Estimated by a model fitted to DFT

Pm-3m YZn(110) on F-43m ZnSe(110) was studied in surrogate r2SCAN+rVV10 (remark: this method failed a lab check: work of separation), where its work of separation equals 1.62 J/m². Within surrogate r2SCAN+rVV10, P63/mmc Ru(10-10) on Immm RbO(011) (remark: this method failed a lab check: work of separation) is found to have a work of separation of 0.72 J/m². Ti2O(0001)/Li3Sb(111) was studied in surrogate r2SCAN+rVV10 (remark: this method failed a lab check: work of separation), where its work of separation equals 1.48 J/m². Within surrogate r2SCAN+rVV10, NdS(100)/Nb3B4(001) is found to have a work of separation of 2.07 J/m². Within surrogate r2SCAN+rVV10, YGa2(11-20)/Sc5Ge3(0001) is found to have a work of separation of 2.49 J/m². Within surrogate r2SCAN+rVV10, ZrMo2(110)/YRh2(100) is found to have a work of separation of 4.2 J/m². Within surrogate r2SCAN+rVV10, Pt3Si(110)/TaIr3(111) is found to have a work of separation of 4.82 J/m². Within surrogate r2SCAN+rVV10, BaSe(100)/Ca2Si(100) is found to have a work of separation of 0.91 J/m².